Estimates for ideal, clean interfaces

Within ML-estimated r²SCAN+rVV10, a Pd(001) coating on B-terminated YB₂(0001) (remark: this method has passed no lab check, and failed one on pairs that react) is found to have a work of separation W_sep of 5.12 J m-2.

a film of VRh₃(100) on InN(112̄0) was studied in ML-estimated r²SCAN+rVV10 (remark: this method failed a lab check: work of separation), where its work of separation W_sep equals 3.36 J m-2.

Within ML-estimated r²SCAN+rVV10, a film of K₂Te(110) on Nd₂O₂Se(011̄1) is found to have a work of separation W_sep of 0.43 J m-2.

Within ML-estimated r²SCAN+rVV10, a film of MgAg(111) on BaSrTi₂O₆(110) [perovskite (100)] (remark: this method failed a lab check: work of separation) is found to have a work of separation W_sep of 1.77 J m-2.

Within ML-estimated r²SCAN+rVV10, a film of Al(110) on ThRh₃(111) is found to have a work of separation W_sep of 3.62 J m-2.

Within ML-estimated r²SCAN+rVV10, a film of Ni₃Sn₄(100) on LaS(100) is found to have a work of separation W_sep of 2.02 J m-2.

a film of Re(101̄1) on ScGe₂(010) was studied in ML-estimated r²SCAN+rVV10, where its work of separation W_sep equals 4.65 J m-2.

Within ML-estimated r²SCAN+rVV10, a film of LaCd(111) on K₂PtS₂(001) (remark: this method failed a lab check: work of separation) is found to have a work of separation W_sep of 0.89 J m-2.

a Ni(001) coating on Mo₂C(101) was studied in ML-estimated r²SCAN+rVV10 (remark: this method has passed no lab check, and failed one on pairs that react), where its work of separation W_sep equals 4.26 J m-2.

a film of Ag(100) on AlB₂(101̄2) was studied in ML-estimated r²SCAN+rVV10, where its work of separation W_sep equals 1.98 J m-2.

a film of SmRh(100) on TmTl(110) was studied in ML-estimated r²SCAN+rVV10, where its work of separation W_sep equals 3.11 J m-2.

a film of SrSnO₃(010) on LiBr(110) was studied in ML-estimated r²SCAN+rVV10, where its work of separation W_sep equals 1.03 J m-2.